Estimates, from a fitted model

For each compound: ML-estimated refractive index; ML-estimated fusion temperature [K]
RbCsSnF₆ = 1.42 954
TlInO₂ = 2.47 1328
TlHSe = 2.84 537
Er₂SOF₂ = 2.04 1915
NaH3SeO5 = 1.51 534
La2EuO4 = 2.08 2165
KBaF3 = 1.41 1324
KAlH2CO5 = 1.54 896